{"compound": "CaHfO3", "space_group": "Pm-3m", "system": "(111) surface", "method": "ML-r²SCAN", "scalar surface stress ½ Tr f (positive if tensile) [N/m]": 0.75}
{"compound": "LaRh3Al2", "space_group": "P6/mmm", "system": "(11-21) surface", "method": "ML-r²SCAN", "scalar surface stress ½ Tr f (positive if tensile) [N/m]": 1.70}
{"compound": "BiSbS3", "space_group": "P2_1/m", "system": "(101) face", "method": "ML-r2SCAN+rVV10", "scalar surface stress ½ Tr f (positive if tensile) [N/m]": 0.14}
{"compound": "Sc3GeS2", "space_group": "Immm", "system": "(001) face", "method": "ML-r²SCAN", "scalar surface stress ½ Tr f (positive if tensile) [N/m]": 0.87}
{"compound": "Al4Pd2Y", "space_group": "Pnma", "system": "(101) face", "method": "ML-r²SCAN", "scalar surface stress ½ Tr f (positive if tensile) [N/m]": 0.94}
{"compound": "MgYSb", "space_group": "I4/mmm", "system": "(001) face", "method": "ML-r²SCAN", "scalar surface stress ½ Tr f (positive if tensile) [N/m]": 0.36}
{"compound": "ScMgZr", "space_group": "I4/mmm", "system": "(103) surface", "method": "ML-r²SCAN", "scalar surface stress ½ Tr f (positive if tensile) [N/m]": 0.83}
{"compound": "YIn2", "space_group": "Imma", "system": "(103) surface", "method": "ML-r²SCAN", "scalar surface stress ½ Tr f (positive if tensile) [N/m]": 1.43}
{"compound": "Zn2La2O5", "space_group": "Pnma", "system": "(100) face", "method": "ML-r²SCAN", "scalar surface stress ½ Tr f (positive if tensile) [N/m]": -0.19}
{"compound": "Cs3SiS2", "space_group": "Immm", "system": "(010) face", "method": "ML-r²SCAN", "scalar surface stress ½ Tr f (positive if tensile) [N/m]": 0.18}
{"compound": "VCrBr5", "space_group": "P2_1/m", "system": "(100) face", "method": "ML-r2SCAN+rVV10", "scalar surface stress ½ Tr f (positive if tensile) [N/m]": 0.12}
{"compound": "PaTlO3", "space_group": "Fd-3m", "system": "(211) face", "method": "ML-r2SCAN+U", "scalar surface stress ½ Tr f (positive if tensile) [N/m]": 0.19}
{"compound": "Zn3AgLa", "space_group": "Cmcm", "system": "(110) face", "method": "ML-r²SCAN", "scalar surface stress ½ Tr f (positive if tensile) [N/m]": 0.50}
{"compound": "MoCo2Nb", "space_group": "P2_1/c", "system": "(102) face", "method": "ML-r²SCAN", "scalar surface stress ½ Tr f (positive if tensile) [N/m]": 2.48}
{"compound": "SnBa3TeS5", "space_group": "P-1", "system": "(100) face", "method": "ML-r2SCAN+rVV10", "scalar surface stress ½ Tr f (positive if tensile) [N/m]": 0.28}
{"compound": "CdGaSe2", "space_group": "I-42d", "system": "(100) surface", "method": "ML-r²SCAN", "scalar surface stress ½ Tr f (positive if tensile) [N/m]": 0.53}
{"compound": "Mg5N8", "space_group": "C2/m", "system": "(10-1) surface", "method": "ML-r²SCAN", "scalar surface stress ½ Tr f (positive if tensile) [N/m]": 1.44}
{"compound": "Cs2K6NaB3Se9", "space_group": "Pmmn", "system": "(100) surface", "method": "ML-r2SCAN+rVV10", "scalar surface stress ½ Tr f (positive if tensile) [N/m]": 0.09}
{"compound": "BAu3N4", "space_group": "Fm-3m", "system": "(100) face", "method": "ML-r²SCAN", "scalar surface stress ½ Tr f (positive if tensile) [N/m]": 0.74}
{"compound": "Pd2Zr", "space_group": "Fd-3m", "system": "(110) face", "method": "ML-r²SCAN", "scalar surface stress ½ Tr f (positive if tensile) [N/m]": 1.24}
{"compound": "YMgAu2", "space_group": "Fm-3m", "system": "(110) surface", "method": "ML-r²SCAN", "scalar surface stress ½ Tr f (positive if tensile) [N/m]": 1.57}
{"compound": "BaFeF5", "space_group": "P-1", "system": "(011) face", "method": "ML-r²SCAN", "scalar surface stress ½ Tr f (positive if tensile) [N/m]": 0.67}
{"compound": "SnAlMo6", "space_group": "Pm-3", "system": "(210) face", "method": "ML-r²SCAN", "scalar surface stress ½ Tr f (positive if tensile) [N/m]": 2.47}
{"compound": "Cu3Sr2O3Se2", "space_group": "Pbam", "system": "(010) face", "method": "ML-r²SCAN", "scalar surface stress ½ Tr f (positive if tensile) [N/m]": 0.33}